Values estimated by a neural network for materials that may not exist (not first-principles results).

When antisite Cd on the Te sublattice (Cd$_\text{Te}$) in rhombohedral CdCaTe$_{2}$ (R3m, No. 160) is calculated with ML-r2SCAN+rVV10 with HSE06 band edges (remark: further charges may be stable), the transition level above valence band (0/-1) is 2.0 eV.
When Al on N's site in Th8SbAs3O4N4 (P3m1) is calculated with ML-DFT-HSE06 (remark: further charges may be stable), the transition level above valence band (0/-1) is 0.6 eV.
When a Cu dopant on an As site (Cu$_\text{As}$) in monoclinic ZnAs$_{2}$ is calculated with ML-DD-RSH-CAM (remark: further charges may be stable), the transition level above valence band (0/-1) is 0.4 eV.
We ran ML-DFT-HSE06 on a Mg dopant on an In site (Mg$_\text{In}$) in tetragonal MoIn$_{2}$O$_{6}$ (P4$_{2}$/mnm, No. 136) (remark: further charges may be stable) and found that its transition level above valence band (0/-1) is 0.7 eV.
When a missing Cd atom (v$_\text{Cd}$) in tetragonal Cd$_{3}$ZnTe$_{4}$ (P$\bar{4}$m2, No. 115) is calculated with ML-r2SCAN+rVV10 with HSE06 band edges (remark: further charges may be stable), the transition level above valence band (0/-1) is 0.4 eV.
When a Cs dopant on a Ba site (Cs$_\text{Ba}$) in monoclinic Hf$_{2}$BaO$_{5}$ (C2/m, No. 12) is calculated with ML-r2SCAN with HSE06 band edges (remark: further charges may be stable), the transition level above valence band (0/-1) is 1.1 eV.
We ran ML-DFT-HSE06 on a Mg dopant on an Er site (Mg$_\text{Er}$) in monoclinic MoErO$_{4}$Cl (C2/m, No. 12) (remark: further charges may be stable; 4f levels left out) and found that its transition level above valence band (0/-1) is 0.9 eV.
We ran ML-r2SCAN with HSE06 band edges on an interstitial H atom (H$_\text{i}$) in tetragonal CuSrSI (P4/nmm, No. 129) (remark: further charges may be stable) and found that its transition level above valence band (0/-1) is 1.4 eV.
We ran ML-DFT-HSE06 on antisite Ti on the Cd sublattice (Ti$_\text{Cd}$) in tetragonal TiCd$_{3}$SrN$_{4}$ (I4$_{1}$/a, No. 88) (remark: further charges may be stable) and found that its transition level above valence band (0/-1) is 2.4 eV.
When a Li dopant on a Zn site (Li$_\text{Zn}$) in rhombohedral Al$_{10}$ZnO$_{16}$ (R3m, No. 160) is calculated with ML-DD-RSH-CAM (remark: further charges may be stable), the transition level above valence band (0/-1) is 2.3 eV.
We ran ML-r2SCAN with HSE06 band edges on a missing S atom (v$_\text{S}$) in tetragonal Be$_{2}$SeS (I$\bar{4}$2d, No. 122) (remark: further charges may be stable) and found that its transition level above valence band (0/-1) is 3.3 eV.
When an interstitial H atom (H$_\text{i}$) in monoclinic ZnRbS$_{3}$ (P2$_{1}$/c, No. 14) is calculated with ML-DD-RSH-CAM (remark: further charges may be stable), the transition level above valence band (0/-1) is 1.9 eV.